Estimated by a model fitted to DFT

Task: estimate the ML-predicted r²SCAN+rVV10 result for P4/mbm YB4(001) on I-42m Ag2BaGeS4(001) (remark: this method failed a lab check: work of separation).
Answer: work of separation 2.25 J/m2

Task: estimate the ML-predicted r²SCAN+rVV10 result for ScPd₃(111) (Pm3̄m)/MoO₂(100) (P2₁/c).
Answer: work of separation 2.19 J/m2

Q: What does ML-predicted r²SCAN+rVV10 give for YbSi₂(112̄1) (P6/mmm)/CdS(110) (F4̄3m) (remark: this method failed a lab check: work of separation)?
A: The work of separation is 0.92 J/m2.

Task: estimate the ML-predicted r²SCAN+rVV10 result for ThN(111) (Fm3̄m)/InSb(110) (F4̄3m) (remark: this method failed a lab check: work of separation).
Answer: work of separation 2.02 J/m2

Q: What does ML-predicted r²SCAN+rVV10 give for CuZn(110) on PdSi(111) (MnP structure) (remark: this method has passed no lab check, and failed one on pairs that react)?
A: The work of separation is 2.38 J/m2.

Task: estimate the ML-predicted r²SCAN+rVV10 result for TiAl(101) (P4/mmm)/Cu₂SnTe₃(101) (Imm2).
Answer: work of separation 1.87 J/m2

Q: What does ML-predicted r²SCAN+rVV10 give for I41md NbP(101) on R-3m KPrO2(0001) (remark: this method failed a lab check: work of separation)?
A: The work of separation is 0.7 J/m2.

Task: estimate the ML-predicted r²SCAN+rVV10 result for a Na(110) coating on Sr-terminated SrZrO₃(010) (remark: this method failed a lab check: a work of adhesion's change between two substrates).
Answer: work of separation 0.51 J/m2

Q: What does ML-predicted r²SCAN+rVV10 give for V₃Ge(110) (Pm3̄n)/Lu₂Si₂O₇(010) (C2/m) (remark: this method failed a lab check: work of separation)?
A: The work of separation is 2.09 J/m2.

Task: estimate the ML-predicted r²SCAN+rVV10 result for NdTe(100) (Fm3̄m)/TaRu(110) (P4/mmm).
Answer: work of separation 2.25 J/m2

Q: What does ML-predicted r²SCAN+rVV10 give for Fm-3m PbS(110) on Pnma GeSe(100)?
A: The work of separation is 0.44 J/m2.

Q: What does ML-predicted r²SCAN+rVV10 give for Sr(001) on SrO(110) (rock salt structure) (remark: this method failed a lab check: a work of adhesion's change between two substrates)?
A: The work of separation is 1.13 J/m2.

Q: What does ML-predicted r²SCAN+rVV10 give for Sn(110) (I4₁/amd)/ZnO(101̄0) (P6₃mc) (remark: this method failed a lab check: work of separation)?
A: The work of separation is 1.01 J/m2.

Task: estimate the ML-predicted r²SCAN+rVV10 result for Sr₃Ti₂O₇(001) (I4/mmm)/Ca₂ZnN₂(001) (I4/mmm).
Answer: work of separation 0.79 J/m2

Task: estimate the ML-predicted r²SCAN+rVV10 result for Pm-3m PdCu3(110) on P6/mmm YGa2(11-20).
Answer: work of separation 3.07 J/m2

Q: What does ML-predicted r²SCAN+rVV10 give for La(0001) (P6₃/mmc)/Ni₂Si(001) (Pnma)?
A: The work of separation is 3.35 J/m2.